Estimated by a model fitted to DFT

Within ML-estimated r²SCAN+rVV10, a film of MgSiAs2(101) on CsCl(110) is found to have a work of separation of 0.52 J/m².
a film of VTc(110) on MnPS3(001) was studied in ML-estimated r²SCAN+rVV10 (remark: this method failed a lab check: work of separation), where its work of separation equals 2.09 J/m².
Within ML-estimated r²SCAN+rVV10, a film of Bi2Ir2O7(111) on LiGa(111) is found to have a work of separation of 2.23 J/m².
a film of TaO2(100) on Nb3Pt(110) was studied in ML-estimated r²SCAN+rVV10, where its work of separation equals 2.71 J/m².